Q: What does ML-r2SCAN+rVV10 give for the (10-1) surface of In3SbS6 [P21/m]?
A: The ionization potential is 6.1 eV.

Task: estimate the ML-DFT (r2SCAN) result for the (010) surface of Ca2ZnSb2 [Ibam].
Answer: ionization potential 3.6 eV

Q: What does ML-r2SCAN+U+rVV10 give for the (211) facet of β-sodium monouranate [Pbca]?
A: The ionization potential is 5.5 eV.

Task: estimate the ML-r2SCAN+rVV10 result for the (001) facet of I₃InSb₄Sr₆ [I-4m2].
Answer: ionization potential 3.9 eV

Q: What does ML-r2SCAN+rVV10 give for the (40-1) surface of NbS2I2 [C2/m]?
A: The ionization potential is 5.5 eV.

Q: What does ML-r2SCAN+rVV10 give for the (101) facet of AgAlBaSe₄Zn [I-4]?
A: The ionization potential is 4.6 eV.

Task: estimate the ML-r2SCAN+rVV10 result for the (10-14) facet of Ni₂SSe [R-3m].
Answer: ionization potential 5.2 eV

Q: What does ML-r2SCAN+U+rVV10 give for the (11-21) surface of PbNi2F6 [P-31m]?
A: The ionization potential is 7.2 eV.

Task: estimate the ML-r2SCAN+rVV10 result for the (010) surface of CuCdBTe3 [Cc].
Answer: ionization potential 4.9 eV

Task: estimate the ML-DFT (r2SCAN) result for the (011) facet of C₁₄H₁₉CrNO₂S₂ [P-1].
Answer: ionization potential 4.2 eV

Task: estimate the ML-DFT (r2SCAN) result for the (11-20) facet of sodium silver selenide (Na₃AgSe₂) [R-3c].
Answer: ionization potential 3.9 eV

Q: What does ML-DFT (r2SCAN) give for the (110) surface of Sr4Ge2O7 [Cmmm]?
A: The ionization potential is 3.8 eV.

Task: estimate the ML-r2SCAN+rVV10 result for the (100) facet of ClCoO₃Pb [Pnma].
Answer: ionization potential 7.3 eV

Task: estimate the ML-DFT (r2SCAN) result for the (110) surface of Lu2Ti4O11 [C2/c].
Answer: ionization potential 7.3 eV

Q: What does ML-DFT (r2SCAN) give for the (101) facet of barium manganese scandium sulfide (BaMnSc₂S₅) [Pnma]?
A: The ionization potential is 4.6 eV.

Task: estimate the ML-DFT (r2SCAN) result for the (10-1) facet of YB₃O₆ (yttrium metaborate) [C2/c].
Answer: ionization potential 6.9 eV